Estimated by a model fitted to DFT

| Formula | Theory | Remark | Result |
|---|---|---|---|
| rhombohedral ferric oxide (0001) on top of trigonal BaMg2P2(0001) | ML-predicted r2SCAN+rVV10 | - | work of separation per unit area 2.06 J/m^2 |
| Pn-3m Cu2O(111) on R-3m Ba3As2O8(0001) | ML-predicted r2SCAN+rVV10 | - | work of separation per unit area 0.58 J/m^2 |
| rock-salt lanthanum bismuthide (100) on top of trirutile magnesium tantalate (100) | ML-predicted r2SCAN+rVV10 | this method failed a lab check: work of separation | work of separation per unit area 1.06 J/m^2 |
| Fd-3m YPt2(111) on P6/mmm ZrB2(10-11) | ML-predicted r2SCAN+rVV10 | - | work of separation per unit area 3.49 J/m^2 |
| CrB-type nickel monoboride (111) on top of tetragonal lanthanum copper oxysulfide (001) | ML-predicted r2SCAN+rVV10 | this method failed a lab check: work of separation | work of separation per unit area 1.71 J/m^2 |
| cubic aluminum arsenide (110) on top of cubic potassium hexachlorostannate (110) | ML-predicted r2SCAN+rVV10 | - | work of separation per unit area 0.33 J/m^2 |
| Ca(001) on BiOCl(001) (matlockite structure) | ML-predicted r2SCAN+rVV10 | this method failed a lab check: a work of adhesion's change between two substrates | interface separation energy 0.82 J/m^2 |
| bcc potassium(110) on top of rhombohedral Ba3W2O9(01-12) | ML-predicted r2SCAN+rVV10 | this method failed a lab check: work of separation | work of separation per unit area 0.61 J/m^2 |
| orthorhombic YGe3(010) on top of B2 YAg(100) | ML-predicted r2SCAN+rVV10 | - | work of separation per unit area 2.92 J/m^2 |
| hexagonal Ta3AlC2(0001) on top of c-BN(111)B | ML-predicted r2SCAN+rVV10 | this method failed a lab check: work of separation | work of separation per unit area 3.22 J/m^2 |
| Pm-3m CoAl(110) on Fm-3m Pd(111) | ML-predicted r2SCAN+rVV10 | - | work of separation per unit area 4.3 J/m^2 |
| tetragonal ditantalum boride (001) on top of tetragonal BaHfN2(001) | ML-predicted r2SCAN+rVV10 | this method failed a lab check: work of separation | work of separation per unit area 1.34 J/m^2 |
| orthorhombic Ba2ZnBi2(110) on top of hexagonal CaIn2P2(0001) | ML-predicted r2SCAN+rVV10 | - | work of separation per unit area 1.02 J/m^2 |
| β-In2S3(001) on top of cubic rubidium fluoride (100) | ML-predicted r2SCAN+rVV10 | - | work of separation per unit area 0.54 J/m^2 |
| tetragonal Hf5Te4(110) on top of tetragonal lanthanum copper oxyselenide (101) | ML-predicted r2SCAN+rVV10 | this method failed a lab check: work of separation | work of separation per unit area 0.78 J/m^2 |
| cubic LaRu2(100) on top of rock-salt holmium nitride (100) | ML-predicted r2SCAN+rVV10 | this method failed a lab check: work of separation | work of separation per unit area 2.14 J/m^2 |
| loellingite iron diarsenide (010) on top of defect chalcopyrite zinc aluminum selenide (100) | ML-predicted r2SCAN+rVV10 | - | work of separation per unit area 0.36 J/m^2 |
| interface between lanthanum(001) and S-terminated Ti2SC(0001) (211 MAX type) | ML-predicted r2SCAN+rVV10 | this method has passed no lab check, and failed one on pairs that react | interface separation energy 2.78 J/m^2 |
| interface between copper(001) and Ta-terminated tantalum nitride (0001) (ε-TaN structure) | ML-predicted r2SCAN+rVV10 | this method has passed no lab check, and failed one on pairs that react | interface separation energy 4.69 J/m^2 |
| α-Ti2Se(110) on top of cubic sodium selenide (110) | ML-predicted r2SCAN+rVV10 | this method failed a lab check: work of separation | work of separation per unit area 1.06 J/m^2 |
| Fm-3m NdSb(100) on P-6m2 WC(10-10) | ML-predicted r2SCAN+rVV10 | - | work of separation per unit area 2.19 J/m^2 |
| Fm-3m Cu(100) on I4/mmm Pt2Si(112) | ML-predicted r2SCAN+rVV10 | - | work of separation per unit area 3.18 J/m^2 |
| cubic lead titanate (100) on top of defect chalcopyrite zinc indium selenide (100) | ML-predicted r2SCAN+rVV10 | - | work of separation per unit area 0.32 J/m^2 |
| MoSi2-type TaNi2(112) on top of CaCu5-type YCo5(11-21) | ML-predicted r2SCAN+rVV10 | - | work of separation per unit area 5.17 J/m^2 |